Surrogate-model predictions for materials that may not exist.

ML-r2SCAN predicts that N2ZnIr2Sb3 in Amm2, no. 38 has a resistivity times mean free path along worst axis of 92 ×10⁻¹⁶ Ω m².

ML-r2SCAN predicts that CoNiPd14 in Amm2 has a resistivity times mean free path along worst axis of 12 ×10⁻¹⁶ Ω m².

ML-r2SCAN predicts that Y5ZnIn10SnPt2 in R-3m has a resistivity times mean free path along worst axis of 41 ×10⁻¹⁶ Ω m².

ML-r2SCAN predicts that SrTi5Mn2Ga3SiPt in I4mm, no. 107 has a resistivity times mean free path along worst axis of 126 ×10⁻¹⁶ Ω m².